Estimated by a model fitted to DFT

- P-3m1 Nd2O2S(0001) on R-3m NaInSe2(11-20): ML-predicted r2SCAN+rVV10 work of separation 0.66 J/m²